compound & space group & functional & result \\
\hline
K2Mn3Ni3Mo2O16 & P1 & ML-r2SCAN+U & ΔH$_{f}$ -1.81 eV per atom \\
Ti$_{3}$PdN (011) & Cmcm & ML-r2SCAN+rVV10 & surface formation energy 2.40 J/m² \\